Compound & Space group & Case & Method & Remark & Result \\
\hline
Ac4ON2 & Cmcm & - & ML-r2SCAN & - & E$_{f}$ -1.5 eV per atom \\
Cu(111) on Y2SiO5(−111) (X2 oxyorthosilicate structure) & - & - & ML-r2SCAN+rVV10 & this method failed a lab check & interfacial cleavage energy 1.0 J/m² \\
amorphous W66Hf29B5 oxide & - & - & ML-r2SCAN & a learned potential made the glass & low-frequency dielectric constant 11 \\
LaNi2P2 & P4/nmm & - & ML-HSE06 & - & predicted bandgap energy 0.0 eV \\
In$_{0.5}$Al$_{0.5}$As$_{0.875}$P$_{0.125}$/GaSb$_{0.4375}$As$_{0.5625}$, coherently strained to (110)-oriented InP & - & - & ML-HSE06+SOC & this method failed a lab check & ΔE$_{v}$ (In$_{0.5}$Al$_{0.5}$As$_{0.875}$P$_{0.125}$ relative to GaAs$_{0.5625}$Sb$_{0.4375}$) -0.7 eV \\
CsH2PO4 & P21 & (10-1) surface & ML-r2SCAN & - & r2SCAN E$_{ad}$(H$_{2}$O) -0.8 eV \\
SiMgON glass (33.8 at.% Si, 8.4 at.% Mg, 21.4 at.% O and 36.4 at.% N) & - & - & ML-r2SCAN+rVV10 & a learned potential made the glass & Young's modulus of elasticity 178 GPa \\
Sr2Tl & I4/mmm & - & ML-r2SCAN+rVV10 & - & direction-averaged coefficient of linear thermal expansion (CLTE) at 300 K 20 ppm/K \\